Machine-learning estimates, not calculations

Within estimated HSE06, Zr on Hf's site next to interstitial K in monoclinic HfO2 (space group P21/c) is found to have an E_bind (Zr_Hf⁰ + Kᵢ¹⁺ -> (Zr_Hf–Kᵢ)¹⁺, > 0 is attractive) of 0.05 eV.